Estimates for ideal, clean interfaces

## β-W(110) deposited on Sc2Te3(001)
ML-r2SCAN+rVV10 results
remark: this method failed a lab check: work of separation
work of separation: 1.94 J/m²

## P6222 TaGe2(0001) on P63/mmc Mg(0001)
ML-r2SCAN+rVV10 results
work of separation: 1.98 J/m²

## YMg(111) deposited on TmIn3(100)
ML-r2SCAN+rVV10 results
work of separation: 2.32 J/m²

## film of Al3Sc(111) on orthorhombic perovskite-type LaInO3(100)
ML-r2SCAN+rVV10 results
remark: this method failed a lab check: a work of adhesion's change between two substrates
work of separation: 2.03 J/m²

## MgGeO3(11-1) deposited on As2Te3(100)
ML-r2SCAN+rVV10 results
work of separation: 0.3 J/m²

## Pm-3m ZrRh3(111) on P63/mmc Ta4AlC3(0001)
ML-r2SCAN+rVV10 results
work of separation: 5.21 J/m²

## ThNi2(0001) deposited on ErAs(100)
ML-r2SCAN+rVV10 results
work of separation: 2.44 J/m²

## Pt2Ge(10-10) deposited on SiO2(001) [P41212]
ML-r2SCAN+rVV10 results
remark: this method failed a lab check: work of separation
work of separation: 1.76 J/m²